Machine-learning estimates for known or invented materials (not simulated directly)

Q: What does ML-r2SCAN give for Hf₄PdC₃ (R3̄m, rhombohedral)?
A: The interband contribution to ε2 at 0.75 eV is 40.2.

Task: estimate the ML-r2SCAN result for Mg3Pd2Cu3 (P-62m).
Answer: interband contribution to ε2 at 0.75 eV 45.7

Q: What does ML-r2SCAN give for La₃Sc₆Al₈Cd₃Pd (F4̄3m, cubic)?
A: The interband contribution to ε2 at 0.75 eV is 49.8.

Task: estimate the ML-r2SCAN result for NiLa₂As₂ (Ibam, orthorhombic).
Answer: interband contribution to ε2 at 0.75 eV 11.4

Task: estimate the ML-r2SCAN result for Co₂Zn₃ (P4/mmm, tetragonal).
Answer: interband contribution to ε2 at 0.75 eV 34.6

Q: What does ML-r2SCAN give for Zr₈TaTeAs₉ (P6̄m2, hexagonal)?
A: The interband contribution to ε2 at 0.75 eV is 41.2.

Task: estimate the ML-r2SCAN result for Nd₂Rh₄In₃ (C2/m, monoclinic).
Answer: interband contribution to ε2 at 0.75 eV 44.6

Task: estimate the ML-r2SCAN result for Y₂RhFe₃ (Fmmm, orthorhombic).
Answer: interband contribution to ε2 at 0.75 eV 40.9

Task: estimate the ML-r2SCAN result for Ta₂PdPt (Cmmm, orthorhombic).
Answer: interband contribution to ε2 at 0.75 eV 30.2

Q: What does ML-r2SCAN give for Y₂Mg₄ZnIn₃ (P4̄m2, tetragonal)?
A: The interband contribution to ε2 at 0.75 eV is 38.7.

Q: What does ML-r2SCAN give for Ta₄AuC₃ (P6₃/mmc, hexagonal)?
A: The interband contribution to ε2 at 0.75 eV is 44.7.

Q: What does ML-r2SCAN give for Sc₂Mn₂Zn₁₆Cu₇Au (P4/mmm, tetragonal)?
A: The interband contribution to ε2 at 0.75 eV is 74.